formula & symmetry & system & method & remark & result \\
\hline
As$_{5}$Zr$_{4}$ & R-3m & - & ML-r2SCAN meta-GGA & - & lowest plasmon 19 eV \\
ThSe2 & P63mc & - & ML-optB86b-vdW & - & net magnetic moment 0.00 μB/atom \\
MoO$_{7}$SeZn$_{2}$ & P2$_{1}$ & - & ML-r2SCAN meta-GGA & - & electronic polarisability 16 Å³ per formula unit \\
In7RhTiO8 & F-43m & - & ML-r2SCAN meta-GGA & - & largest longitudinal g 40 mV m/N \\
Be$_{5}$S$_{6}$Si$_{2}$Te$_{3}$ & P1 & - & ML-r2SCAN meta-GGA & - & vibrational free energy (200 K) 46 meV/atom \\
Cd$_{2}$HfO$_{4}$ & Pbca & - & ML-r2SCAN meta-GGA & - & Debye temperature of the mean phonon frequency 550 K \\
Li3NbSe4 & Pmn21 & - & ML-r2SCAN+rVV10 & - & net magnetic moment 0.00 μB/atom \\
Nb2Pd5Rh & Amm2 & - & ML-r2SCAN meta-GGA & - & Debye temperature 374 K \\
Al$_{3}$Hf$_{2}$Mg$_{6}$Ru & P3m1 & - & ML-r2SCAN meta-GGA & - & universal anisotropy index 0.6 \\
La$_{3}$O$_{14}$PdSc$_{5}$ & P321 & temperature: 300 K & ML-r2SCAN meta-GGA & - & median lifetime (heat carriers) 2.6 ps \\
BCr$_{2}$O$_{7}$ & Cmmm & - & ML-r2SCAN+rVV10 & - & cohesive energy 5.2 eV/atom \\
GaPb$_{2}$Pd$_{4}$Sb$_{3}$ & P-4m2 & - & ML-r2SCAN meta-GGA & - & colour CIELAB (L*) 81 \\
AsIrV$_{2}$Zr & C2 & - & ML-r2SCAN meta-GGA & - & log moment slope with log volume 4.2 \\
BiBr3 & P-62m & - & ML-r2SCAN meta-GGA & - & density 5.2 g/cm³ \\
CeCs$_{2}$Pd$_{3}$S$_{6}$ & Fmmm & - & ML-r2SCAN+rVV10 & - & net magnetic moment 0.00 μB/atom \\
amorphous Si$_{0.231}$C$_{0.769}$:H (22 at.% H, ρ = 2.137 g/cm³) & - & - & ML-r2SCAN+rVV10 & a learned potential made the glass & mean bond length 1.70 Å \\